# Surrogate-model predictions for known or invented materials

Formula  Method  Remark  Work of separation per unit area [J/m2]
P42/mnm MgH2(110) with a Pnma ZrGe(110) overlayer  ML-r2SCAN+rVV10  this method failed a lab check  1.1